Estimated by a model fitted to DFT

Crystal; System; Theory; Pair binding energy at total charge +2 [eV]
wurtzite BeO; interstitial N atom in the first coordination shell of the In_Be substitutional defect; ML-HSE06; -0.7